Ga<sub>0.5625</sub>In<sub>0.4375</sub>As/AlSb<sub>0.5625</sub>P<sub>0.4375</sub> heterostructure (substrate: InP(001)) | ML-HSE06 + SOC (remark: this method failed a lab check) | CBO (AlP<sub>0.4375</sub>Sb<sub>0.5625</sub> relative to In<sub>0.4375</sub>Ga<sub>0.5625</sub>As) 0.67 eV
monoclinic SnRb<sub>2</sub>Br<sub>2</sub>F<sub>4</sub> (space group C2) | ML-r2SCAN+rVV10 | hole effective mass m<sub>p</sub>* 3.8 m_e
amorphous silicon scandium oxide (Sc/(Si+Sc) = 0.21) | ML-r2SCAN (remark: a learned potential made the glass) | predicted E<sub>g</sub> including tail states 4.45 eV
rhombohedral SnSc<sub>23</sub>Ge<sub>11</sub>N (space group R-3m) | ML-r2SCAN | free-carrier plasma frequency 1.32 eV
orthorhombic Bi<sub>2</sub>TeO<sub>6</sub> (110) covered by tetragonal MgH<sub>2</sub> (100), fit 2 | ML-r2SCAN+rVV10 with HSE06 band edges | VBO (MgH<sub>2</sub> relative to Bi<sub>2</sub>TeO<sub>6</sub>) 0.63 eV
orthorhombic Sn<sub>7</sub>Ti<sub>3</sub>O<sub>20</sub> (space group Cmmm), Mg dopant on a Ti site, Δμ at the growth limit of lowest defect ΔH<sub>f</sub> | ML-r2SCAN with HSE06 band edges (remark: further charges may be stable) | formation energy ΔE<sub>f</sub> with the Fermi level at the center of the bandgap 1.49 eV
triclinic C<sub>12</sub>H<sub>13</sub>O<sub>9</sub>Cs (space group P-1) | ML-r2SCAN+rVV10 | electron band mass 8.4 m_e
Y6UO12 (space group R-3) | ML-r2SCAN, quasi-harmonic to first order | r²SCAN orientation-averaged coefficient of linear thermal expansion at 300 K 8.0 ppm/K
sulfur in hexagonal close-packed cobalt at 450 K | ML-r2SCAN | free energy of solute segregation to grain boundaries -0.99 eV
Rh2AgZn3 (space group Cmmm), (010) surface | ML-r2SCAN | specific surface energy 1.49 J m-2
rhombohedral KBS<sub>2</sub> (space group R-3c) | ML-r2SCAN+rVV10 (remark: without LO-TO splitting) | ω<sub>max</sub>(Γ) 970 cm^-1
MnFe5Ge2 (space group I4/mmm) | ML-r2SCAN | predicted bandgap 0.00 eV
Ge<sub>0.5</sub>Si<sub>0.5</sub>/Ge<sub>0.8125</sub>Si<sub>0.1875</sub> heterostructure (substrate: Si(001)) | ML-HSE06 + SOC (remark: this method failed a lab check) | CBO (Si<sub>0.1875</sub>Ge<sub>0.8125</sub> relative to Si<sub>0.5</sub>Ge<sub>0.5</sub>) 0.13 eV
trigonal Cu<sub>2</sub>CeLaGe<sub>2</sub> (space group P-3m1) | ML-r2SCAN | K<sub>0</sub> 83 GPa
trigonal CaBa<sub>2</sub>S<sub>3</sub> (space group P-3m1), evaluated at temperature T = 300 K | ML-r2SCAN+rVV10 | isotopically pure lattice thermal conductivity 4.1 W/(m K)
triclinic C<sub>16</sub>H<sub>26</sub>Cl<sub>2</sub>N<sub>2</sub>O<sub>16</sub> (space group P-1) | ML-r2SCAN+rVV10 | predicted bandgap 3.38 eV
tetragonal CuZrSc (space group I4mm) | ML-r2SCAN | shear modulus of elasticity 43.6 GPa
orthorhombic CuInO<sub>5</sub>As (space group Pnnm), O vacancy | ML-HSE06 (remark: further charges may be stable) | E(+/0) - E<sub>VBM</sub> 1.65 eV
Ga<sub>0.8125</sub>In<sub>0.1875</sub>Sb/InAs heterostructure (substrate: AlSb(001)) | ML-HSE06 + SOC (remark: this method failed a lab check) | VBO (In<sub>0.1875</sub>Ga<sub>0.8125</sub>Sb relative to InAs) 0.55 eV
Ga<sub>0.125</sub>In<sub>0.875</sub>Sb/Al<sub>0.25</sub>In<sub>0.75</sub>Sb heterostructure (substrate: GaSb(001)) | ML-HSE06 + SOC (remark: this method failed a lab check) | CBO (In<sub>0.75</sub>Al<sub>0.25</sub>Sb relative to In<sub>0.875</sub>Ga<sub>0.125</sub>Sb) 0.33 eV
(11-20) trigonal HgCuKSiTe<sub>4</sub> surface (space group P3<sub>1</sub>) | ML-r2SCAN+rVV10 | specific surface energy 0.36 J m-2
ScAs on BAs (001) | ML-r2SCAN | interfacial energy γ 1.13 J m-2
hexagonal Y<sub>2</sub>RbCsSe<sub>4</sub> (space group P-6m2) | ML-r2SCAN+rVV10 | predicted bandgap 2.28 eV
triclinic C<sub>15</sub>H<sub>12</sub>Br<sub>2</sub>O<sub>3</sub> (space group P-1), neutral O vacancy, O-rich conditions | ML-r2SCAN+rVV10 | formation enthalpy 2.34 eV